Rough figures, taken from calculations and perturbed at random

compound	symmetry	system	theory	binding energy (positive if they attract) (Si_Hf(-1) + W_Hf(0) → Si_Hf–W_Hf(-1)) [eV]
monoclinic HfO2	P21/c	Si on Hf's site next to W on Hf's site	approximate HSE06 hybrid DFT	0.05